Predictions of a model fitted to DFT for known or invented materials (not first-principles results)

1. Rh(111) on MgTiO3(10−14) (ilmenite structure): ML-r2SCAN+rVV10 with HSE06 band edges electron barrier 1.54 eV
2. Na (110)–anatase-structured TiO₂ (101) interface: ML-r2SCAN+rVV10 with HSE06 band edges electron barrier -0.08 eV